Surrogate-model predictions

compound, symmetry, case, method, remark, result
polar orthorhombic HfO2, -, carbon in place of one oxygen atom next to lutetium replacing a hafnium atom, ML-HSE06, shallow levels aren't counted, +3/+2 thermodynamic level below the CBM 3.07 eV
4H-SiC, -, complex of interstitial H and the Sn-on-Si substitution at nearest-neighbour separation, estimated HSE06, -, binding energy (Fermi level at mid-gap) 0.21 eV
tetragonal SrTiO3, -, "complex of a Ge atom occupying a Sr site and an extra, interstitial Cu atom", ML-estimated HSE06, shallow levels aren't counted, ε(+1/-1) above the valence band maximum 3.23 eV
α-Al2O3, -, Cd_Al-Zr_Al complex, ML-HSE06, shallow levels aren't counted, energy of the 0/-1 transition above the valence band top 6.6 eV
bixbyite In2O3, -, complex of In in place of one O atom and substitutional Ti on the In sublattice, ML-HSE06, shallow levels aren't counted, energy of the +2/+1 transition above the valence band top 1.8 eV
silicon, -, "complex of F on the Si site and an extra, interstitial Li atom", ML-HSE06, -, charge-conserving binding energy for F_Si(0) + Li_i(+1) → F_Si–Li_i(+1) 0.88 eV
Ga2O3, C2/m, "Ba_Ga–V_Ga pair [-4], β-phase", surrogate r2SCAN, -, long-range migration barrier 2.34 eV
wurtzite GaN, P63mc, Mn on the Ga site paired with a Cr interstitial, estimated HSE06, -, neutral complex dissociation energy 2.68 eV
monoclinic ZrO2, -, Be_Zr-Be_i pair, surrogate HSE06, -, binding energy (positive if they attract) (Fermi level at the host's own trapped hole's level) 0.54 eV
alpha-Ge, -, complex of the Te_Ge substitutional defect and the Fe interstitial at nearest-neighbour separation, ML-estimated HSE06, -, equilibrium binding energy at the valence band's top -0.41 eV
α-quartz silica, P3_221, pair made of a Be interstitial defect and a vanadium interstitial defect, ML-HSE06, shallow levels aren't counted, transition level above valence band (0/-1) 6.81 eV
GaSb, F-43m, "mobile interstitial Co carrying total charge 0, zinc-blende", estimated HSE06, -, migration barrier 0.25 eV